{"compound": "CaZnO2", "space_group": "Pna2_1, no. 33", "system": "Li atom occupying a Zn lattice site, growth conditions giving the lowest defect formation energy", "method": "ML-r2SCAN with HSE06 band edges", "remark": "further charges may be stable", "formation energy with the Fermi level at midgap [eV]": 0.56}
{"compound": "amorphous Ga0.5Mg0.5O1.5N0.17 on monolayer MoSe2", "method": "ML-r2SCAN with hybrid band edges", "remark": "a learned potential made the glass; this method failed a lab check", "conduction-edge offset (insulator relative to the semiconductor) [eV]": 1.10}
{"compound": "Cd2(SO4)(OH)2", "space_group": "C2/c, no. 15", "system": "In atom occupying a Cd lattice site", "method": "ML-DD-RSH-CAM", "remark": "further charges may be stable", "(+1/0) donor level above the valence band [eV]": 6.08}
{"compound": "Rh", "space_group": "Fm-3m", "system": "dilute Cu solute", "method": "ML-r²SCAN", "heat of solution ΔH_sol from the pure element [eV]": 0.30}
{"compound": "Al2Si4S11", "space_group": "P-1", "system": "interstitial S", "method": "ML-r2SCAN+rVV10 with HSE06 band edges", "remark": "further charges may be stable", "(0/-1) acceptor level above the valence band [eV]": 2.30}
{"compound": "CdC5ONH5Cl2", "space_group": "C2/c, no. 15", "method": "ML-r2SCAN and r2SCAN+rVV10", "clamped-ion dielectric permittivity ε(∞)": 3.07}
{"compound": "monolayer SnS2 supported on Cu (110)", "method": "ML-r2SCAN+rVV10", "unrelaxed separation energy per unit area [J/m²]": 4.36}
{"compound": "Pd (001) coating on MgCO3 (10−14)", "method": "ML-r2SCAN+rVV10", "remark": "this method failed a lab check", "interfacial cleavage energy [J/m²]": 0.66}